Surrogate-model predictions

Compound  Space group  System  Method  Remark  Result
ferroelectric orthorhombic HfO2  -  W on Hf's site next to a vacancy of Hf  ML-predicted HSE06  shallow levels aren't counted  transition level for -5/-8 relative to the VBM 5.62 eV
MgO  Fm-3m  nearest-neighbor pair of yttrium at a magnesium site and niobium at a magnesium site  surrogate HSE06  shallow levels aren't counted  transition level above valence band (+3/+2) 3.2 eV
α-quartz SiO2  -  Lu on the Si sublattice adjacent to the Ga-on-Si substitution  estimated HSE06  shallow levels aren't counted  transition level above valence band (0/-1) 1.86 eV
cuprite Cu2O  -  interstitial H beside F replacing an O atom  estimated HSE06  shallow levels aren't counted  ε(+1/0) − E_V 0.17 eV
h-BN  P63/mmc  complex of a Mg_B substitution and interstitial Fe  surrogate HSE06  shallow levels aren't counted  ε(+1/0) referenced to the valence band edge 2.32 eV
β-Si3N4  P63/m  Li on Si's site next to Ti on Si's site  ML-estimated HSE06  shallow levels aren't counted  energy of the -2/-3 transition above the valence band top 2.41 eV
anatase (TiO2)  -  C on O's site next to Nb on Ti's site  ML-predicted HSE06  shallow levels aren't counted  +5/+3 level relative to the VBM 2.98 eV
2H-MoS2  -  complex of Ag in place of one Mo atom and a S interstitial  estimated HSE06  shallow levels aren't counted  ε(+1/0) − E_V 0.24 eV